Machine-learning estimates, not calculations

Hf replacing a Zn atom paired with an extra, interstitial Co atom in cubic ZnSe was studied in ML-predicted HSE06, where its binding energy (positive if they attract) (Hf_Zn(+1) + Co_i(+1) → Hf_Zn–Co_i(+2)) equals -0.15 eV.
C replacing a La atom paired with interstitial Li in rhombohedral LaAlO3 was studied in ML-estimated HSE06, where its binding energy in the neutral charge state equals 3.33 eV.